These calculated values have been blurred a little, so none is exact.

The approximate r2SCAN result for the pairing energy for As_Ga^{+} + Cu_Ga^{-} → (As_Ga–Cu_Ga)^{0} (energy released on pairing) of a pair made of copper replacing gallium and an arsenic-on-gallium antisite (CuGa–AsGa) in gallium arsenide GaAs is about 0.81 eV.
We report the approximate PBE0 pairing energy for F_O^{+} + S_O^{0} → (F_O–S_O)^{+} (energy released on pairing) for a pair made of sulfur replacing oxygen and fluorine replacing oxygen (SO–FO) in m-HfO2 (remark: a level of F_O–S_O may be missing) as 0.49 eV.
Within approximate HSE06, the pairing energy for p-type limit, E_F = E_v (energy released on pairing) for As on Si's site next to Mg on Si's site in α-quartz SiO2 (P3221) (remark: the host may rearrange around As_Si–Mg_Si(+2); the host may rearrange around Mg_Si(+1); a lower state of Mg_Si(+1) may be missing) comes to about 0.57 eV.
With exchange and correlation described by approximate HSE06, the pairing energy for Mg_Hf^{2-} + Si_Hf^{0} → (Mg_Hf–Si_Hf)^{2-} (energy released on pairing) for a pair made of silicon replacing hafnium and magnesium replacing hafnium (SiHf–MgHf) in hafnium zirconium oxide HfZrO4 (Pc, no. 7, ordered mixed crystal) is about 0.23 eV.
Our approximate HSE06 estimate of the pairing energy for P_Si^{-} + V_O^{0} → (P_Si–V_O)^{-} (energy released on pairing) for a pair made of an oxygen vacancy and phosphorus replacing silicon (VO–PSi) in zircon-type HfO4Si is 1.19 eV.
For a pair made of molybdenum replacing indium and gallium replacing indium (MoIn–GaIn) in bixbyite In2O3 (Ia-3, no. 206), approximate HSE06 gives the pairing energy for E_F = E_v + E_g/2 (energy released on pairing) as 0.1 eV.
For N on O's site next to Si on Zr's site in monoclinic ZrO2 (P21/c), the pairing energy for N_O^{2+} + Si_Zr^{0} → (N_O–Si_Zr)^{2+} (energy released on pairing) expected from approximate HSE06 is about 1.29 eV.
Method: approximate PBE0; property: pairing energy for La_Hf^{+} + Ta_Hf^{+} → (La_Hf–Ta_Hf)^{2+} (energy released on pairing); structure: a pair made of tantalum replacing hafnium and lanthanum replacing hafnium (TaHf–LaHf) in hafnium oxide HfO2 (Pca2_1, no. 29) (remark: the host may rearrange around La_Hf–Ta_Hf(+2); the host may rearrange around La_Hf(+1)); value: 0.1 eV.
When a pair made of silicon replacing gallium and iron replacing gallium (SiGa–FeGa) in beta-Ga2O3 is treated with approximate r2SCAN, the pairing energy for Fe_Ga^{0} + Si_Ga^{+} → (Fe_Ga–Si_Ga)^{+} (energy released on pairing) is about -0.1 eV.
The table lists the approximate HSE06 pairing energy for N_S^{-} + Re_Mo^{+} → (N_S–Re_Mo)^{0} (energy released on pairing) for a pair made of rhenium replacing molybdenum and nitrogen replacing sulfur (ReMo–NS) in 2H-MoS2 (P6_3/mmc, no. 194) (remark: the donor level of Re_Mo is probably too deep) as 0.26 eV.
The approximate r2SCAN pairing energy for Sn_Hf^{0} + Ta_Hf^{+} → (Sn_Hf–Ta_Hf)^{+} (energy released on pairing) for a pair made of tantalum replacing hafnium and tin replacing hafnium (TaHf–SnHf) in monoclinic HfO2 (P2_1/c, no. 14) is 0.6 eV.
Evaluating the pairing energy for Mg_Si^{2-} + Sn_Si^{0} → (Mg_Si–Sn_Si)^{2-} (energy released on pairing) for a pair made of tin replacing silicon and magnesium replacing silicon (SnSi–MgSi) in alpha-quartz O2Si with approximate r2SCAN gives 0.18 eV.
The approximate HSE06 result for the pairing energy for Mg_Si^{+} + H_i^{+} → (Mg_Si–H_i)^{2+} (energy released on pairing) of a pair made of a hydrogen interstitial and magnesium replacing silicon (H_i–Mg_Si) in alpha-quartz O2Si (P3_221, no. 154) (remark: the host may rearrange around Mg_Si–H_i(+2); the host may rearrange around Mg_Si(+1); a lower state of Mg_Si(+1) may be missing) is about 1.47 eV.
The approximate PBE0 prediction for the pairing energy for Ca_Al^{+} + S_N^{+} → (Ca_Al–S_N)^{2+} (energy released on pairing) of Ca on Al's site next to S on N's site in wurtzite AlN (P63mc) is 0.0 eV.
For a pair made of a gallium vacancy and zirconium replacing gallium (VGa–ZrGa) in beta-Ga2O3 (C2/m, no. 12) (remark: Zr_Ga–v_Ga(+2) can rearrange into a lower defect; the host may rearrange around Zr_Ga–v_Ga(+2); Zr_Ga–v_Ga can rearrange into a lower defect; v_Ga(+2) can rearrange into a lower defect; the host may rearrange around v_Ga(+2); v_Ga can rearrange into a lower defect), the approximate HSE06 pairing energy for Fermi level at the host's own trapped hole's level (energy released on pairing) is about -0.86 eV.
The approximate HSE06 result for the pairing energy for E_F = E_v + E_g/2 (energy released on pairing) of a pair made of strontium replacing hafnium and scandium replacing hafnium (SrHf–ScHf) in polar orthorhombic HfO2 (Pca2_1, no. 29) is about -0.32 eV.
System: a pair made of a hydrogen interstitial and a hydrogen interstitial (H_i–H_i) in alpha-Al2O3 (R-3c, no. 167); functional: approximate PBE0; pairing energy for H_i^{-} + H_i^{-} → (H_i–H_i)^{2-} (energy released on pairing): about 0.01 eV.
The table lists the approximate PBE0 pairing energy for W_Hf^{0} + V_O^{+} → (W_Hf–V_O)^{+} (energy released on pairing) for W on Hf's site next to a vacancy of O in monoclinic HfO2 (P21/c) as about 0.74 eV.
